Approximate values: calculated results with some random noise added.

The predicted binding energy (positive if they attract) (Fermi level at the conduction band's bottom) for the complex formed by Sn on a lattice site and O on a lattice site (Sn(C)–O(C)) in cubic diamond (carbon), using approximate HSE06, is about 5.35 eV.
The binding energy (positive if they attract) (Al_Si(+1) + Sn_Si(0) → Al_Si–Sn_Si(+1)) for the complex formed by substitutional Sn on the Si site and substitutional Al on the Si site (Sn(Si)–Al(Si)) in low quartz (silicon dioxide), according to approximate PBE0, is -0.3 eV.
The approximate HSE06 prediction for the binding energy (positive if they attract) (Fermi level at mid-gap) of N on S's site next to Nb on Mo's site in 2H-MoS2 (P63/mmc) is -0.3 eV.
The approximate HSE06 data give the binding energy (positive if they attract) (Fermi level at the valence band's top) for Be on Ga's site next to S on N's site in wurtzite GaN (P63mc) as about 0.97 eV.
The binding energy (positive if they attract) (v_Ge(-1) + v_Ge(0) → v_Ge–v_Ge(-1)) that approximate r2SCAN assigns to a germanium divacancy (V(Ge)–V(Ge)) in zinc-blende Si0.5Ge0.5 (F-43m, ordered mixed crystal) (remark: v_Ge–v_Ge(-1) can rearrange into a lower defect; v_Ge(0) can rearrange into a lower defect; v_Ge(-1) can rearrange into a lower defect) is about 1.58 eV.
When the complex formed by a H interstitial and an O vacancy (H(i)–V(O)) in α-quartz germanium oxide (P3121) is treated with approximate HSE06, the binding energy (positive if they attract) (Fermi level at mid-gap) is about 0.1 eV.
When the complex formed by substitutional Ti on the Hf site and substitutional Sn on the Hf site (Ti(Hf)–Sn(Hf)) in monoclinic hafnium dioxide is treated with approximate HSE06, the binding energy (positive if they attract) (Sn_Hf(0) + Ti_Hf(-1) → Sn_Hf–Ti_Hf(-1)) is 0.1 eV.
